Machine-learning estimates, not calculations

Compound	Symmetry	Case	Functional	Result
w-AlN	-	defect pair of a Be interstitial defect and a Ni interstitial defect	estimated HSE	pairing energy for (Beᵢ-Niᵢ)⁻¹ formed from Beᵢ⁰ + Niᵢ⁻¹ (energy released on pairing) 0.68 eV
alpha-quartz O₂Si	P3₂21	defect pair of a Fe interstitial defect and a H interstitial defect	ML-HSE	pairing energy for (Feᵢ-Hᵢ)⁻¹ formed from Feᵢ⁰ + Hᵢ⁻¹ (energy released on pairing) 0.55 eV